## RbBa<sub>3</sub>Hf<sub>2</sub>TaO<sub>10</sub> [P4/mmm, no. 123]
ML-r²SCAN results
shear modulus of elasticity: 69 GPa

## Sc<sub>3</sub>Al<sub>6</sub>Fe<sub>5</sub>Ni<sub>2</sub>Pt<sub>3</sub> [P4/nmm, no. 129]
ML-r²SCAN results
ΔH<sub>f</sub>: -0.63 eV/atom

## Pt<sub>3</sub>Cu<sub>2</sub>Ga<sub>2</sub> [Ibam, no. 72]
ML-r²SCAN results
shear modulus of elasticity: 47.4 GPa

## Rh<sub>2</sub>WO<sub>7</sub> [Pmm2, no. 25], (311) surface
ML-r2SCAN+rVV10 results
work function Φ: 6.63 eV

## PtRuP<sub>8</sub>Br<sub>24</sub> [R3m, no. 160], (02-21) surface
ML-r2SCAN+rVV10 results
IP: 6.04 eV

## ordered Sr<sub>0.75</sub>Ca<sub>2.25</sub>N<sub>2</sub> [P-1, no. 2]
ML-r²SCAN results
bulk modulus B<sub>0</sub>: 65 GPa

## a-TiO<sub>2</sub>-WO<sub>3</sub>-HfO<sub>2</sub> (23 mol% WO<sub>3</sub> and 7 mol% HfO<sub>2</sub>, balance TiO<sub>2</sub>)
ML-r2SCAN+rVV10 results
remark: a learned potential made the glass
volumetric mass density: 5.03 g/cm3

## TmSc4Ag5 [P4/mmm]
ML-r2SCAN, quasi-harmonic to first order results
r2SCAN-calculated average linear thermal expansivity at T = 300 K: 13.2 ppm/K

## PtInTe [Pbca], (100) surface
ML-BEEF-vdW, on RPBE's structures results
BEEF-vdW-computed energy of adsorption for OOH: 3.80 eV

## PbSb<sub>4</sub>Te<sub>7</sub> [P-3m1, no. 164], (10-10) surface
ML-r²SCAN results
surface formation energy: 0.29 J/m2

## Ru<sub>2</sub>Si on top of 3C-SiC(001)
ML-r2SCAN with HSE06 band edges results
remark: this method failed a lab check
n-SBH: 0.62 eV

## MoSeS [R3m], interstitial H
ML-r2SCAN+rVV10 with HSE06 band edges results
remark: further charges may be stable
(−1/0) acceptor level above the valence band: 1.20 eV

## Rh(001) on LiGaO2(100) (β-NaFeO2 structure)
ML-r2SCAN+rVV10 with HSE06 band edges results
n-SBH: 1.98 eV

## AuGa<sub>2</sub> on top of AlGaN<sub>2</sub>(10-10)
ML-r2SCAN with HSE06 band edges results
remark: this method failed a lab check
n-SBH: 1.83 eV

## Sc2InBiN4 [P-1], C on N's site
ML-r2SCAN with HSE06 band edges results
remark: further charges may be stable
(−1/0) acceptor level above the valence band: 0.15 eV

## CsLiHgTe2 [I-4m2], (112) surface
ML-r2SCAN+rVV10 results
IP: 4.64 eV

## interface of Al<sub>x</sub>Ga<sub>1−x</sub>As (x = 0.375) with In<sub>x</sub>Al<sub>1−x</sub>As (x = 0.8125), (001) orientation, at the in-plane lattice constant of GaAs
ML-HSE06 + SOC results
remark: this method failed a lab check
valence-band offset (first layer minus the second layer): -0.38 eV

## a-Si<sub>0.51</sub>La<sub>0.31</sub>Y<sub>0.18</sub>O<sub>x</sub>N<sub>y</sub> (N/(N+O) = 0.36)
an ML model of a learned potential results
volumetric mass density: 4.58 g/cm3

## RbTl<sub>4</sub>Br<sub>2</sub>I<sub>3</sub> [C2/c, no. 15]
ML-r2SCAN+rVV10 results
electron band mass: 0.51 mₑ

## Sc<sub>4</sub>Ge<sub>3</sub>O<sub>12</sub> [P1, no. 1]
ML-r²SCAN results
high-frequency dielectric constant: 4.10

## C<sub>6</sub>H<sub>21</sub>BN<sub>3</sub>P [C2/c, no. 15]
ML-r²SCAN results
electron band mass: 1.22 mₑ

## YCu<sub>2</sub> on top of Si(110), with Te segregated at the interface
ML-r2SCAN with HSE06 band edges results
remark: this method failed a lab check
n-SBH: 0.35 eV

## Hf<sub>2</sub>SN [P6<sub>3</sub>/mmc, no. 194], neutral vacancy on the N sublattice (V<sub>N</sub>), N-rich
ML-r²SCAN results
defect formation energy: 3.50 eV

## SrPt<sub>3</sub>As [I4mm, no. 107], (001) surface
ML-BEEF-vdW, on RPBE's structures results
energy of adsorption E<sub>ad</sub> of nitrogen at the BEEF-vdW level: 0.41 eV

## EuHfSi2O7 [C2], neutral O vacancy, O-rich
ML-r²SCAN results
defect formation energy: 5.98 eV

## Mg4SnSi [P4/mmm], (112) surface, from the bulk band edges
ML-HSE06 results
IP: 3.73 eV

## CaMg<sub>2</sub>As<sub>2</sub> [P-3m1, no. 164], Er-for-Mg substitution (Er<sub>Mg</sub>)
ML-HSE06 results
remark: further charges may be stable; 4f levels left out
(0/+1) donor level above the valence band: 1.88 eV

## Hf<sub>9</sub>Mn<sub>2</sub>Sn<sub>2</sub>N<sub>10</sub> [C2/m, no. 12]
ML-r2SCAN, quasi-harmonic to first order results
r2SCAN-calculated average linear thermal expansivity at T = 300 K: 7.7 ppm/K

## Ca2MoNi3P4 [P-4m2], (112) surface
ML-r²SCAN results
surface formation energy: 1.02 J/m2

## Zr<sub>3</sub>B<sub>3</sub>N [R3m, no. 160], neutral vacancy on the N sublattice (V<sub>N</sub>), N-rich
ML-r²SCAN results
defect formation energy: 3.81 eV

## Cd(0001) on top of Ti-ended TiB<sub>2</sub>(0001)
ML-r2SCAN+rVV10 results
remark: this method failed a lab check
work of separation: 3.02 J/m2

## Be<sub>4</sub>SbPO [I4mm, no. 107]
ML-r2SCAN and r2SCAN+rVV10 results
ε<sub>s</sub>: 16.6